Estimates, from a fitted model

We note that GaYSi3 (space group I4mm) has an ML-estimated Debye temperature of 341 K.